{"formula": "Cs2TaNiSe4", "sg": "#15", "xc": "ML-hybrid DFT (HSE06)", "estimated direct band gap with SOC [eV]": 2.37}
{"formula": "Mg2Sn2Se4S", "sg": "I4mm", "xc": "ML-r2SCAN+rVV10", "ρ0λ along the best axis [×10⁻¹⁶ Ω m²]": 25.1}
{"formula": "Rh10W", "sg": "#12", "xc": "ML-DFT (r2SCAN)", "density of states at the Fermi level [per eV per atom]": 1.12}
{"formula": "YMoO5", "sg": "#15", "xc": "ML-DFT (r2SCAN)", "largest local spin moment inside an integration sphere [Bohr magnetons]": 0.56}
{"formula": "Mg2BiV2O7(PO4)", "sg": "#11", "xc": "ML-DFT (r2SCAN)", "cohesive energy (E_coh) [eV/atom]": 5.46}
{"formula": "Fe4SbW10", "sg": "#160", "xc": "ML-DFT (r2SCAN)", "ε″ (interband, 1 eV)": 50.1}
{"formula": "NaFrCl4", "sg": "#33", "xc": "ML-r2SCAN and r2SCAN+rVV10", "ωLO,max [cm-1]": 328}
{"formula": "PtV2O7", "sg": "Pa-3", "xc": "ML-hybrid DFT (HSE06)", "estimated smallest direct gap [eV]": 2.66}
{"formula": "Y2Co3Al5", "sg": "Ibam", "xc": "ML-DFT (r2SCAN)", "absolute value of the spin polarization at EF [%]": 0.8}
{"formula": "Mn2CoPdN", "sg": "#123", "xc": "ML-DFT (r2SCAN)", "lowest plasma frequency ωp [eV]": 2.84}
{"formula": "BaPtAs", "sg": "#194", "xc": "ML-r2SCAN+rVV10", "volume-normalized absorption cross section of a small nanosphere in water (400–700 nm) [μm²/μm³]": 28.9}
{"formula": "PbLa2O4(100)", "sg": "#40", "xc": "ML-DFT (r2SCAN)", "filled surface-state level above Ev [eV]": 0.173}
{"formula": "CaBi2PbS6", "sg": "#146", "xc": "ML-DFT (r2SCAN)", "conduction-band Fröhlich electron–phonon coupling constant": 1.57}
{"formula": "CaGdMg2", "sg": "#8", "xc": "ML-r2SCAN+rVV10", "ρλ along the worst axis [×10⁻¹⁶ Ω m²]": 35.5}
{"formula": "Ca2Ni2Rh", "sg": "#162", "xc": "ML-DFT (r2SCAN)", "shear-wave speed cs [km s⁻¹]": 2.50}
{"formula": "copper aluminate (CuAl2O4)", "sg": "#57", "xc": "ML-r2SCAN+U and HSE06", "ΣI_IR [km/mol]": 5028}